Output of a DFT surrogate for known or invented materials:

| Crystal | Symmetry | System | Functional | Remark | Result |
|---|---|---|---|---|---|
| TiNi5 | Cmmm | - | ML-DFT (r2SCAN) | - | estimated band gap 0.00 eV |
| Cs2Na2B10O17 | #15 | Cs-site vacancy (V_{Cs}) | ML-hybrid DFT (HSE06) | further charges may be stable | (1−/0) charge transition level above the VBM 0.96 eV |
| LiMg | P4/mmm | (100) surface | ML-r2SCAN+rVV10 | - | work function 3.27 eV |
| platinum | #194 | single gallium impurity atom | ML-DFT (r2SCAN) | - | solution energy relative to the elemental solute -1.81 eV |
| ordered Sr0.2Ca0.8O | #12 | P-for-O substitution (P_{O}) | ML-hybrid DFT (HSE06) | further charges may be stable | (1−/0) charge transition level above the VBM 2.75 eV |
| glassy silicon bismuth oxide (Si0.73Bi0.27O1.865) | - | - | ML-r2SCAN+rVV10 | a learned potential made the glass | energy of formation -2.59 eV atom⁻¹ |
| amorphous Ta0.7Ca0.3O2.05 on GaN | - | - | ML-r2SCAN with hybrid band edges | a learned potential made the glass; this method failed a lab check | conduction band offset (CBO, the insulator relative to the semiconductor) 1.67 eV |
| intermetallic MoCo4 | #87 | - | ML-r2SCAN+rVV10 | - | modulus of rigidity 110 GPa |
| Rh2Si on AlN(0001) | - | - | ML-DFT (r2SCAN) | - | interfacial energy 2.24 J/m2 |
| body-centered cubic Mo(110)/zircon-type HfSiO4(101) | - | - | ML-r2SCAN+rVV10 with HSE06 band edges | this method failed a lab check | n-type Schottky barrier height 3.07 eV |
| Lu5Si3 on Si(001), with segregated Ag | - | - | ML-r2SCAN with HSE06 band edges | this method failed a lab check | n-type Schottky barrier height 0.18 eV |
| InSbCl6 | P3 | - | ML-r2SCAN+rVV10 | - | estimated band gap 2.96 eV |